Machine-learning estimates for known or invented materials

| Formula | Theory | Remark | Work of separation [J/m²] |
|---|---|---|---|
| Pm-3m CsCl(110) on Pm-3m LaZn(111) | ML-r2SCAN+rVV10 | this method failed a lab check | 0.6 |
| Pnma LaYO3(100) on R-3m Bi2Te3(0001) | ML-r2SCAN+rVV10 | this method failed a lab check | 0.4 |